Rough figures, taken from calculations and perturbed at random.

For a GaN(111)A (F-43m)/Ca2SnO4(010) (Pbam) stack, the approximate r2SCAN+rVV10 interfacial work of separation is about 2.4 J/m^2.
With the approximate r2SCAN+rVV10 functional, the interfacial work of separation for a NdPt2(111) (Fd-3m)/RuAl(111) (Pm-3m) stack works out to about 3.81 J/m^2.
The interfacial work of separation for a Cu3Sn(100) (Pmmn)/Bi(0001) (R-3m) stack, according to approximate r2SCAN+rVV10, is 0.4 J/m^2.
Based on approximate r2SCAN+rVV10, the interfacial work of separation for Mo2B(101) covered by CuPd(110) is estimated at 3.98 J/m^2.
Here the interfacial work of separation for rutile-structured TiO2(101) covered by Sn(100) (remark: this method failed a lab check: a work of adhesion's change between two substrates) is given by approximate r2SCAN+rVV10 as 0.84 J/m^2.
Modelling TaC(001) covered by Zn(0001) with approximate r2SCAN+rVV10, one finds that the interfacial work of separation is about 1.55 J/m^2.
With exchange and correlation described by approximate r2SCAN+rVV10, the interfacial work of separation for Pnma Ca3SiO(100) on P213 RuSi(110) is 2.56 J/m^2.
Applied to a NbIr3(110) (Pm-3m)/BaTiO3(11-20) (R3m) stack (remark: this method failed a lab check: work of separation), approximate r2SCAN+rVV10 gives the interfacial work of separation as about 1.6 J/m^2.
Within the approximate r2SCAN+rVV10 approximation, the interfacial work of separation for a Nd(0001) (P6_3/mmc)/GeSb2Te4(0001) (R-3m) stack (remark: this method failed a lab check: work of separation) takes the value 1.6 J/m^2.
The interfacial work of separation that approximate r2SCAN+rVV10 assigns to a CoSi2(110) (Fm-3m)/GaP(110) (F-43m) stack (remark: this method failed a lab check: work of separation) is about 1.6 J/m^2.
Density functional theory with approximate r2SCAN+rVV10 puts the interfacial work of separation for a SiO2(100) (I-42d)/ScAlO3(100) (Pnma) stack at about 1.93 J/m^2.
Within approximate r2SCAN+rVV10, the interfacial work of separation for β-gallia-structured Ga2O3(100) covered by Ag(111) (remark: this method failed a lab check: a work of adhesion's change between two substrates) comes to about 1.18 J/m^2.
Question: For a Ge2Sb2Te5(0001) (P-3m1)/ZnSiN2(010) (Pna2_1) stack, what is the interfacial work of separation in approximate r2SCAN+rVV10? Answer: 1.0 J/m^2.
Question: For a ZrO2(101) (P4_2/nmc)/Bi2GeTe4(0001) (R-3m) stack, what is the interfacial work of separation in approximate r2SCAN+rVV10? Answer: 0.68 J/m^2.
For a ZrAl3(001) (I4/mmm)/Hf(0001) (P6_3/mmc) stack, the interfacial work of separation at the approximate r2SCAN+rVV10 level of theory is 4.05 J/m^2.
This section concerns a NiS(02-21) (R3m)/CdTe(110) (F-43m) stack (remark: this method failed a lab check: work of separation), whose interfacial work of separation in approximate r2SCAN+rVV10 is 0.01 J/m^2.
